ML-r2SCAN with HSE06 band edges predicts that the TiS/AlGaN2(0001) interface (remark: this method failed a lab check) has an Ec − EF at the interface of 0.88 eV.